Machine-learning estimates, not calculations

We ran estimated HSE06 on a Re atom occupying an Al site next to a H atom at an interstitial site in 2H-AlN (remark: shallow levels aren't counted) and found that its transition level above valence band (+3/+2) is 1.27 eV.
We ran ML-predicted HSE06 on a nearest-neighbor pair of tantalum replacing a hafnium atom and silicon in place of one oxygen atom in monoclinic HfO2 (remark: shallow levels aren't counted) and found that its location of ε(-2/-3) above the valence band edge is 5.53 eV.
We ran estimated HSE06 on As on Ga's site next to Mn on Ga's site in wurtzite GaN (remark: shallow levels aren't counted) and found that its transition level for 0/-1 relative to the VBM is 2.95 eV.
We ran estimated HSE06 on a nearest-neighbor pair of a Ni interstitial and Ag substituting for Si in 4H-SiC (remark: shallow levels aren't counted) and found that its ε(-1/-2) referenced to the valence band edge is 2.03 eV.
When a N interstitial beside C substituting for O in α-quartz SiO2 is calculated with estimated HSE06 (remark: shallow levels aren't counted), the transition level for +2/+1 relative to the VBM is 0.98 eV.
We ran estimated HSE06 on interstitial Cu next to interstitial F in α-Al2O3 (R-3c) (remark: shallow levels aren't counted) and found that its E(+1/0) − E_VBM is 3.26 eV.
We ran ML-HSE06 on a La_In substitution beside a Ba_In substitution in InGaZnO4 (P2/m) (an ordered alloy) (remark: shallow levels aren't counted) and found that its thermodynamic charge transition level (+1/0) from the valence band is 0.5 eV.
When a nearest-neighbor pair of substitutional Be on the Zr sublattice and Ag in place of one Zr atom in monoclinic ZrO2 is calculated with ML-HSE06 (remark: shallow levels aren't counted), the -3/-4 level, VBM-referenced is 2.41 eV.
When an interstitial Si atom and one Fe atom in an interstitial position on neighbouring sites in diamond cubic Si is calculated with ML-estimated HSE06 (remark: shallow levels aren't counted), the +1/0 thermodynamic level (from VBM) is 0.44 eV.
When scandium on the hafnium site next to silicon substituting for zirconium in HfZrO4 (Pc) (an ordered alloy) is calculated with ML-predicted HSE06 (remark: shallow levels aren't counted), the +1/0 charge-state transition energy above the VBM is 0.75 eV.